Approximate values from a learned model for materials that may not exist.

With ML-r²SCAN, we obtain for the vanadium cobalt silicide V3Co3Si2 (space group P-4m2) an interband ε2 (5 eV) of 8.9.

Calculations on Cu2ZnBi intermetallic (space group P4/mmm) with ML-r²SCAN yield an interband ε2 (5 eV) of 5.98.

With ML-r²SCAN, we obtain for Sr3Mg intermetallic (space group P6_3/mmc) an interband ε2 (5 eV) of 1.91.

With ML-r²SCAN, we obtain for Nb2Fe (space group I4/mmm) an interband ε2 (5 eV) of 14.2.

Calculations on In6Te2S (space group C2/m) with ML-r²SCAN yield an interband ε2 (5 eV) of 4.93.

Calculations on Y2ScSnP4Pd8 (space group Pm) with ML-r²SCAN yield an interband ε2 (5 eV) of 7.75.

With ML-r²SCAN, we obtain for Ba2Pd6BiAl intermetallic (space group R-3m) an interband ε2 (5 eV) of 4.59.

With ML-r²SCAN, we obtain for Pd2Fe6Rh (space group C2/m) an interband ε2 (5 eV) of 6.35.

Calculations on Y3Cu3Ga8 (space group Immm) with ML-r²SCAN yield an interband ε2 (5 eV) of 8.13.

Calculations on CoNi6Zr intermetallic (space group P4/mmm) with ML-r²SCAN yield an interband ε2 (5 eV) of 7.51.

Calculations on NbZnGa4Mo8Ru6 (space group Pmm2) with ML-r²SCAN yield an interband ε2 (5 eV) of 12.9.

With ML-r²SCAN, we obtain for Zr12C3S5O10 (space group P4mm) an interband ε2 (5 eV) of 6.62.